single-layer InSe supported on CoSi2(110); ML-r2SCAN+rVV10 with HSE06 band edges (remark: this method failed a lab check); n-type SBH 0.51 eV
single-layer antimonene supported on Nb2CS2; ML-r2SCAN+rVV10 with HSE06 band edges (remark: this method failed a lab check); n-type SBH 1.59 eV
single-layer PtTe2 supported on Y(10-10); ML-r2SCAN+rVV10 with HSE06 band edges (remark: this method failed a lab check); n-type SBH 1.18 eV
monolayer GeSe on Hf(0001); ML-r2SCAN+rVV10 with HSE06 band edges (remark: this method failed a lab check); n-type SBH 1.15 eV
single-layer HfS2 supported on Ti(0001); ML-r2SCAN+rVV10 with HSE06 band edges (remark: this method failed a lab check); n-type SBH 0.56 eV
single-layer Sb2Te3 supported on TiTe2; ML-r2SCAN+rVV10 with HSE06 band edges (remark: this method failed a lab check); n-type SBH 0.39 eV
single-layer WSi2N4 supported on TiTe2; ML-r2SCAN+rVV10 with HSE06 band edges (remark: this method failed a lab check); n-type SBH 2.00 eV
single-layer PtTe2 supported on Y(0001); ML-r2SCAN+rVV10 with HSE06 band edges (remark: this method failed a lab check); n-type SBH 0.98 eV